Surrogate-model predictions

Task: estimate the surrogate r2SCAN+rVV10 result for Cmcm La3TaO7(110) on R-3m TlBiTe2(0001).
Answer: work of separation 0.9 J/m^2